At the ML-DFT-r2SCAN level, neutral Vac<sub>Co</sub> in YCo<sub>4</sub>Ga intermetallic (space group P-6m2) (Co-rich) shows a change of net moment of -1.40 μB.